Machine-learning estimates, not calculations

estimated r2SCAN+rVV10 predicts that La(001) on CaF2(110) (fluorite structure) (remark: this method failed a lab check: a work of adhesion's change between two substrates) has a separation work of 0.6 J/m2.
estimated r2SCAN+rVV10 predicts that I4/mmm Y2BiO2(001) on Pnma CaZrO3(001) (remark: this method failed a lab check: work of separation) has an ideal work of separation (W_sep) of 1.4 J/m2.
estimated r2SCAN+rVV10 predicts that Fm-3m PtIn2(111) on Pm-3m ScRh3(110) has an ideal work of separation (W_sep) of 3.2 J/m2.
estimated r2SCAN+rVV10 predicts that Pm-3m Sr3BiN(110) on Fd-3m C(100) has an ideal work of separation (W_sep) of 1.4 J/m2.
estimated r2SCAN+rVV10 gives C2/m NbAs2(001) on R-3m SrZrN2(10-14) (remark: this method failed a lab check: work of separation) an ideal work of separation (W_sep) of 1.6 J/m2.
estimated r2SCAN+rVV10 predicts that La(111) deposited on Ti-terminated Ti3AlC2(0001) (remark: this method has passed no lab check, and failed one on pairs that react) has a separation work of 2.6 J/m2.
estimated r2SCAN+rVV10 gives Pm-3m ZrIr3(110) on Fm-3m HoS(100) an ideal work of separation (W_sep) of 3.1 J/m2.
estimated r2SCAN+rVV10 gives Pnma LaRhO3(001) on Pnma NdScO3(001) an ideal work of separation (W_sep) of 3.2 J/m2.